According to ML-DFT (r2SCAN), Ca4MgIn3 (R-3m, rhombohedral) has a states at the Fermi level of 0.44 per eV per atom.

According to ML-DFT (r2SCAN), Ge2AgSi (P4/mmm, tetragonal) has a states at the Fermi level of 0.35 per eV per atom.

At the ML-DFT (r2SCAN) level, Sc6Co5Al (Immm, orthorhombic) shows a states at the Fermi level of 0.38 per eV per atom.

At the ML-DFT (r2SCAN) level, BaIrSi2Ga4 (R-3m, rhombohedral) shows a states at the Fermi level of 0.31 per eV per atom.

At the ML-DFT (r2SCAN) level, Nb3Pd4Ge2 (C2/m, monoclinic) shows a states at the Fermi level of 0.53 per eV per atom.

At the ML-DFT (r2SCAN) level, Y2Er3Mn6Cu2Pb (P422, tetragonal) shows a states at the Fermi level of 0.68 per eV per atom.

According to ML-DFT (r2SCAN), Sc4Co5Pd6Au5 (I4/mmm) has a states at the Fermi level of 0.42 per eV per atom.

According to ML-DFT (r2SCAN), Mn2Fe9Se6 (P-62m) has a states at the Fermi level of 0.40 per eV per atom.

At the ML-DFT (r2SCAN) level, TbAl4In21Fe15Sb14 (P222, orthorhombic) shows a states at the Fermi level of 0.32 per eV per atom.

At the ML-DFT (r2SCAN) level, AuInGa3 (P21/m, monoclinic) shows a states at the Fermi level of 0.34 per eV per atom.

At the ML-DFT (r2SCAN) level, Ca2SiPt4Zn3 (P-4m2, tetragonal) shows a states at the Fermi level of 0.37 per eV per atom.

According to ML-DFT (r2SCAN), CuFePtSe4 (P4122, tetragonal) has a states at the Fermi level of 0.16 per eV per atom.

At the ML-DFT (r2SCAN) level, CrAgAl2 (P4/mmm) shows a states at the Fermi level of 0.29 per eV per atom.

According to ML-DFT (r2SCAN), La2Rh3PtP4 (P-4m2, tetragonal) has a states at the Fermi level of 0.48 per eV per atom.

At the ML-DFT (r2SCAN) level, Sr3NiAg (C2/m, monoclinic) shows a states at the Fermi level of 0.69 per eV per atom.

According to ML-DFT (r2SCAN), Zr5MnP2 (I4/mcm, tetragonal) has a states at the Fermi level of 0.69 per eV per atom.

According to ML-DFT (r2SCAN), Ca2SiRh2 (Immm, orthorhombic) has a states at the Fermi level of 0.47 per eV per atom.

According to ML-DFT (r2SCAN), LiFe2Ni5SbAs (P1, triclinic) has a states at the Fermi level of 0.53 per eV per atom.

According to ML-DFT (r2SCAN), VRhPdPt (I-4m2, tetragonal) has a states at the Fermi level of 0.9 per eV per atom.

At the ML-DFT (r2SCAN) level, NbZn (P4/mmm, tetragonal) shows a states at the Fermi level of 0.52 per eV per atom.

At the ML-DFT (r2SCAN) level, Mg4GaPt5 (P4/mmm, tetragonal) shows a states at the Fermi level of 0.23 per eV per atom.

According to ML-DFT (r2SCAN), ZrAgInSn (Pmmm, orthorhombic) has a states at the Fermi level of 0.35 per eV per atom.

At the ML-DFT (r2SCAN) level, ScZrIn4 (Amm2, orthorhombic) shows a states at the Fermi level of 0.43 per eV per atom.

At the ML-DFT (r2SCAN) level, LiCa3VOsO9 (P4/nmm, tetragonal) shows a states at the Fermi level of 0.27 per eV per atom.

According to ML-DFT (r2SCAN), Ru6Fe5Ge (Cmmm) has a states at the Fermi level of 0.62 per eV per atom.

According to ML-DFT (r2SCAN), Mg2Ti7CoCu7Te7Pt16 (F-43m, cubic) has a states at the Fermi level of 0.27 per eV per atom.

According to ML-r²SCAN+rVV10, Rb2YPaSe4 (P2/m) has a states at the Fermi level of 0.37 per eV per atom.

According to ML-DFT (r2SCAN), Ca2Zn5Si3 (P4mm) has a states at the Fermi level of 0.18 per eV per atom.

At the ML-DFT (r2SCAN) level, Co6ZnAl (P4/mmm, tetragonal) shows a states at the Fermi level of 0.51 per eV per atom.

According to ML-DFT (r2SCAN), Mg2AgGaAl (P21/m, monoclinic) has a states at the Fermi level of 0.27 per eV per atom.

At the ML-DFT (r2SCAN) level, La2PdZn (P4/mmm, tetragonal) shows a states at the Fermi level of 0.8 per eV per atom.

According to ML-DFT (r2SCAN), CrFe2Au (I-4m2, tetragonal) has a states at the Fermi level of 0.59 per eV per atom.